1. Si0.125Ge0.8125Sn0.0625–Ga0.875In0.125As heterointerface on a (001) Si0.5Ge0.5 substrate: ML-HSE06 with spin–orbit coupling (remark: this method failed a lab check) conduction band offset (In0.125Ga0.875As relative to Si0.125Ge0.8125Sn0.0625) -0.14 eV